Surrogate-model predictions

cubic xenon (111)/wurtz-stannite Cu2CdSiS4 (010)
functional: ML-r2SCAN+rVV10
ideal work of separation: 0.21 J m⁻²

P42/mnm CrO2(101) on R-3 MgTiO3(0001)
functional: ML-r2SCAN+rVV10
remark: this method failed a lab check: work of separation
ideal work of separation: 1.16 J m⁻²

hexagonal magnesium (0001)/orthorhombic copper germanium telluride (121)
functional: ML-r2SCAN+rVV10
ideal work of separation: 1.02 J m⁻²

Zr(0001) on TiSi(001) (FeB structure)
functional: ML-r2SCAN+rVV10
remark: this method has passed no lab check, and failed one on pairs that react
ideal work of separation: 3.38 J m⁻²

orthorhombic iron diphosphide (101)/tetragonal strontium molybdate (001)
functional: ML-r2SCAN+rVV10
ideal work of separation: 0.7 J m⁻²

Fm-3m Rh2P(111) on I41md NbP(101)
functional: ML-r2SCAN+rVV10
ideal work of separation: 2.9 J m⁻²

P6/mmm NdGa2(0001) on P-31c Ti3O(0001)
functional: ML-r2SCAN+rVV10
ideal work of separation: 3.08 J m⁻²

tetragonal Mn2Au (001)/α-MoGe2 (101)
functional: ML-r2SCAN+rVV10
ideal work of separation: 3.23 J m⁻²

trigonal praseodymium(III) oxide (0001)/hexagonal tungsten diselenide (0001)
functional: ML-r2SCAN+rVV10
ideal work of separation: 0.39 J m⁻²

cubic BaNbO3 (110)/palmierite-type barium orthovanadate (01-12)
functional: ML-r2SCAN+rVV10
remark: this method failed a lab check: work of separation
ideal work of separation: 1.36 J m⁻²

C15 NdMg2 (100)/B27-TiB (001)
functional: ML-r2SCAN+rVV10
ideal work of separation: 3.52 J m⁻²

hexagonal scandium diboride (0001)/cubic ZrMo2 (111)
functional: ML-r2SCAN+rVV10
ideal work of separation: 7.89 J m⁻²

hexagonal tantalum disulfide (0001)/β-TeO3 (11-20)
functional: ML-r2SCAN+rVV10
remark: this method failed a lab check: work of separation
ideal work of separation: 1.02 J m⁻²

I-42d CuAlS2(101) on Fm-3m SrF2(110)
functional: ML-r2SCAN+rVV10
ideal work of separation: 0.87 J m⁻²

cubic niobium carbide (100)/bcc niobium (110)
functional: ML-r2SCAN+rVV10
ideal work of separation: 3.98 J m⁻²

cubic SrPd2 (111)/trigonal CaMg2Sb2 (0001)
functional: ML-r2SCAN+rVV10
remark: this method failed a lab check: work of separation
ideal work of separation: 1.37 J m⁻²